Approximate values from a learned model for real and hypothetical materials.

* LaRhGa (Pnma): ML-r2SCAN meta-GGA Debye temperature θD 222 K
* SrY2S4 (No. 62): ML-r2SCAN meta-GGA Debye temperature θD 344 K
* RbMnO4 (No. 14): ML-r2SCAN meta-GGA Debye temperature θD 211 K
* BrIrCu (No. 62): ML-r2SCAN meta-GGA Debye temperature θD 175 K
* Pd6AlSb2 (No. 189): ML-r2SCAN meta-GGA Debye temperature θD 259 K
* HfZr3Co8 (No. 160): ML-r2SCAN meta-GGA Debye temperature θD 414 K
* Sc3ZrCo2 (No. 225): ML-r2SCAN meta-GGA Debye temperature θD 313 K
* LaRePd2W (No. 20): ML-r2SCAN meta-GGA Debye temperature θD 238 K
* CoIrAl2 (No. 123): ML-r2SCAN meta-GGA Debye temperature θD 515 K
* Cs2Hf2TaAsPbO10 (P1): ML-r2SCAN meta-GGA Debye temperature θD 239 K
* Pt9N2Au (P4/mmm): ML-r2SCAN meta-GGA Debye temperature θD 232 K
* Ba3NiFe2O9 (C2/m): ML-r2SCAN meta-GGA Debye temperature θD 478 K
* La2PdPt3Ge4 (No. 115): ML-r2SCAN meta-GGA Debye temperature θD 245 K
* NdS2 (No. 14): ML-r2SCAN meta-GGA Debye temperature θD 342 K
* Y2MnNi3P4 (No. 115): ML-r2SCAN+rVV10 Debye temperature θD 448 K
* Na2CuF4 (No. 64): ML-r2SCAN meta-GGA Debye temperature θD 384 K
* BaAu4Ca (No. 12): ML-r2SCAN meta-GGA Debye temperature θD 145 K
* AgGaAl4 (No. 11): ML-r2SCAN meta-GGA Debye temperature θD 320 K
* HfCoGe (No. 62): ML-r2SCAN meta-GGA Debye temperature θD 381 K
* Na3Pt2Zn2P4 (No. 164): ML-r2SCAN meta-GGA Debye temperature θD 288 K
* In4SiSb2Se (No. 121): ML-r2SCAN+rVV10 Debye temperature θD 215 K
* ZrCu2Zn9 (No. 191): ML-r2SCAN meta-GGA Debye temperature θD 340 K
* Sr3In11 (No. 140): ML-r2SCAN meta-GGA Debye temperature θD 162 K
* Hg2ScCu3O7 (No. 47): ML-r2SCAN meta-GGA Debye temperature θD 298 K